# A fitted model's guesses for known or invented materials (not first-principles results)

According to ML-r2SCAN+rVV10, GdLuTeBr3Cl in C2 (remark: without LO-TO splitting) has a top zone-centre optical mode of 246 cm⁻¹.

According to ML-r2SCAN meta-GGA, LaAlN2 in #152 (remark: without LO-TO splitting) has a top zone-centre optical mode of 818 cm⁻¹.

At the ML-r2SCAN meta-GGA level, La3SbO7 in Cmcm (remark: without LO-TO splitting) shows a top zone-centre optical mode of 728 cm⁻¹.

According to ML-r2SCANh, ZnSnSe2 in #186 (remark: without LO-TO splitting) has a top zone-centre optical mode of 219 cm⁻¹.

At the ML-r2SCAN0 level, sodium technetate(VII) (NaTcO4) in #88 (remark: without LO-TO splitting) shows a top zone-centre optical mode of 1001 cm⁻¹.

According to ML-r2SCANh, V2ZnGa2Bi2O12 in Cmce (remark: without LO-TO splitting) has a top zone-centre optical mode of 977 cm⁻¹.

According to ML-r2SCAN+rVV10, Rb2NaIn3Te6 in #72 (remark: without LO-TO splitting) has a top zone-centre optical mode of 207 cm⁻¹.

At the ML-r2SCAN meta-GGA level, PrSnF7 in #14 (remark: without LO-TO splitting) shows a top zone-centre optical mode of 631 cm⁻¹.

At the ML-r2SCAN meta-GGA level, HoScBHO5 in #160 (remark: without LO-TO splitting) shows a top zone-centre optical mode of 2944 cm⁻¹.

At the ML-r2SCAN+rVV10 level, C12H23NO4 in #9 (remark: without LO-TO splitting) shows a top zone-centre optical mode of 3183 cm⁻¹.

At the ML-r2SCAN meta-GGA level, Pb2Al3TiS8 in #166 (remark: without LO-TO splitting) shows a top zone-centre optical mode of 411 cm⁻¹.

According to ML-r2SCAN meta-GGA, ZrRhSb in F-43m (remark: without LO-TO splitting) has a top zone-centre optical mode of 206 cm⁻¹.

According to ML-r2SCANh, Zn2Si3Ni3As10 in P21 (remark: without LO-TO splitting) has a top zone-centre optical mode of 421 cm⁻¹.

At the ML-r2SCAN+rVV10 level, BaSrCdSe4 in #2 (remark: without LO-TO splitting) shows a top zone-centre optical mode of 238 cm⁻¹.

At the ML-r2SCAN meta-GGA level, SrV2O2F8 in C2/m (remark: without LO-TO splitting) shows a top zone-centre optical mode of 1097 cm⁻¹.

At the ML-r2SCAN meta-GGA level, CsAsO2N2H4 in P43212 (remark: without LO-TO splitting) shows a top zone-centre optical mode of 3507 cm⁻¹.

At the ML-r2SCAN meta-GGA level, AgCdInS3 in #8 (remark: without LO-TO splitting) shows a top zone-centre optical mode of 331 cm⁻¹.

According to ML-r2SCAN+rVV10, PtNCl in #166 (remark: without LO-TO splitting) has a top zone-centre optical mode of 990 cm⁻¹.

According to ML-r2SCAN+rVV10, PoCrP2Se6 in #5 (remark: without LO-TO splitting) has a top zone-centre optical mode of 474 cm⁻¹.

At the ML-r2SCANh level, CaBe3GeN4 in I41/a (remark: without LO-TO splitting) shows a top zone-centre optical mode of 951 cm⁻¹.

At the ML-r2SCANh level, Sr3Ta2O8 in R-3m (remark: without LO-TO splitting) shows a top zone-centre optical mode of 894 cm⁻¹.

According to ML-r2SCAN meta-GGA, BeZn2Te3 in #9 (remark: without LO-TO splitting) has a top zone-centre optical mode of 430 cm⁻¹.

According to ML-r2SCAN meta-GGA, GdSc3SiO8 in #141 (remark: without LO-TO splitting) has a top zone-centre optical mode of 919 cm⁻¹.

According to ML-r2SCAN meta-GGA, Mg7Zr3Sc4Os2 in #123 (remark: without LO-TO splitting) has a top zone-centre optical mode of 309 cm⁻¹.